Q: What does ML-r²SCAN+rVV10 give for the neutral Al vacancy (V$_{\mathrm{Al}}$) in AlGa$_3$Sb$_4$ (space group I$\bar{4}$2m) (Al-rich)?
A: The formation enthalpy is 2.57 eV.